Surrogate-model predictions

At the ML-r2SCAN+rVV10 level, P4/mmm Ba2Nb5O9(001) on P-4m2 AlInAs2(001) [zincblende (100)] (remark: this method failed a lab check: work of separation) shows a work of separation of 1.2 J/m2.

At the ML-r2SCAN+rVV10 level, a film of ScSe(100) [Fm3̄m] on NiSb(101̄1) [P6₃/mmc] shows a work of separation of 1.8 J/m2.

According to ML-r2SCAN+rVV10, I41md NbAs(103) on Pnma HfSi(001) has a work of separation of 2.2 J/m2.

According to ML-r2SCAN+rVV10, a film of MoP(0001) [P6̄m2] on Pb₂O₃(100) [P2₁/c] (remark: this method failed a lab check: work of separation) has a work of separation of 3.4 J/m2.

At the ML-r2SCAN+rVV10 level, a film of Bi₂Te₃(0001) [R3̄m] on ZrCl₂(0001) [R3m] shows a work of separation of 0.2 J/m2.

At the ML-r2SCAN+rVV10 level, Be(0001) deposited on B-terminated CuAl2-type W₂B(001) (remark: this method has passed no lab check, and failed one on pairs that react) shows a work of separation of 3.5 J/m2.

At the ML-r2SCAN+rVV10 level, a film of YNi₂(110) [Fd3̄m] on TiRu(110) [Pm3̄m] shows a work of separation of 4.1 J/m2.

According to ML-r2SCAN+rVV10, P21/m HfSe3(001) on I41/a BaMoO4(001) has a work of separation of 0.3 J/m2.

At the ML-r2SCAN+rVV10 level, CuAu(101) on WO3(−101) (monoclinic tungsten trioxide structure) (remark: this method failed a lab check: a work of adhesion's change between two substrates) shows a work of separation of 0.6 J/m2.

According to ML-r2SCAN+rVV10, a film of LaRh₂(100) [Fd3̄m] on Sb₂Te₂Se(0001) [R3̄m] (remark: this method failed a lab check: work of separation) has a work of separation of 1.6 J/m2.

According to ML-r2SCAN+rVV10, a film of LiZn(111) [Fd3̄m] on BaMg₂P₂(0001) [P3̄m1] (remark: this method failed a lab check: work of separation) has a work of separation of 1.3 J/m2.

According to ML-r2SCAN+rVV10, a film of HfSiS(001) [P4/nmm] on ScS(100) [Fm3̄m] has a work of separation of 1.4 J/m2.

According to ML-r2SCAN+rVV10, I4/mmm WSi2(110) on Fm-3m Co2MnGa(110) has a work of separation of 4.2 J/m2.

At the ML-r2SCAN+rVV10 level, a film of Fe₃Al(100) [Fm3̄m] on TiRu(100) [Pm3̄m] shows a work of separation of 4.3 J/m2.

According to ML-r2SCAN+rVV10, a film of Sc₅Si₃(0001) [P6₃/mcm] on Pt₂Te₃(0001) [R3̄m] has a work of separation of 1.8 J/m2.

At the ML-r2SCAN+rVV10 level, a film of Pd₃Te₂(010) [Cmcm] on Cu₂ZnSnS₄(100) [I4̄] (remark: this method failed a lab check: work of separation) shows a work of separation of 1.5 J/m2.

At the ML-r2SCAN+rVV10 level, a film of LuPd(110) [Pm3̄m] on ZrIr₃(111) [Pm3̄m] shows a work of separation of 3.9 J/m2.

At the ML-r2SCAN+rVV10 level, a film of GaAs(111)B [F4̄3m] on ZnS(0001)A [P6₃mc] [4H polytype] shows a work of separation of 2.2 J/m2.

At the ML-r2SCAN+rVV10 level, P41212 Ti5Si4(001) on P63/mmc Co(0001) shows a work of separation of 3.8 J/m2.

At the ML-r2SCAN+rVV10 level, a film of Zr₃AlN(001) [Cmcm] on Cs₂S₃(110) [Cmc2₁] (remark: this method failed a lab check: work of separation) shows a work of separation of 1.6 J/m2.

According to ML-r2SCAN+rVV10, RuAl(110) deposited on orthorhombic perovskite-type LaInO₃(100) (remark: this method failed a lab check: a work of adhesion's change between two substrates) has a work of separation of 2.2 J/m2.

According to ML-r2SCAN+rVV10, a film of Cu(100) [Fm3̄m] on Zr₅Te₄(110) [I4/m] has a work of separation of 1.7 J/m2.

At the ML-r2SCAN+rVV10 level, a film of YSi₂(001) [I4₁/amd] on Cu₂ZnGeS₄(001) [I4̄2m] (remark: this method failed a lab check: work of separation) shows a work of separation of 0.9 J/m2.

According to ML-r2SCAN+rVV10, P63/mmc NiSb(0001) on Imma Ca3GeO(110) (remark: this method failed a lab check: work of separation) has a work of separation of 2.2 J/m2.

At the ML-r2SCAN+rVV10 level, a film of Ta₅Ge₃(110) [I4/mcm] on ZrO₂(110) [Fm3̄m] (remark: this method failed a lab check: work of separation) shows a work of separation of 2.7 J/m2.

According to ML-r2SCAN+rVV10, a film of NbP(001) [I4₁md] on TiW(110) [Fd3̄m] [bcc (110)] has a work of separation of 4.5 J/m2.

At the ML-r2SCAN+rVV10 level, a film of Ag(111) [Fm3̄m] on TeO₂(100) [P4₁2₁2] (remark: this method failed a lab check: work of separation) shows a work of separation of 0.5 J/m2.

According to ML-r2SCAN+rVV10, P-3m1 CaO2H2(0001) on Fm-3m K2PdCl6(111) has a work of separation of 0.4 J/m2.

At the ML-r2SCAN+rVV10 level, a film of CuSe₂(010) [Pnnm] on RbLuSe₂(101̄4) [R3̄m] (remark: this method failed a lab check: work of separation) shows a work of separation of 0.4 J/m2.

At the ML-r2SCAN+rVV10 level, Co(0001) deposited on TiSi₂(111) (C54 type) (remark: this method has passed no lab check, and failed one on pairs that react) shows a work of separation of 3.5 J/m2.

At the ML-r2SCAN+rVV10 level, La(111) deposited on MnP-type NiSi(011) (remark: this method has passed no lab check, and failed one on pairs that react) shows a work of separation of 3.1 J/m2.

According to ML-r2SCAN+rVV10, In(101) deposited on Sr-terminated orthorhombic perovskite-type SrZrO₃(101) (remark: this method failed a lab check: a work of adhesion's change between two substrates) has a work of separation of 0.7 J/m2.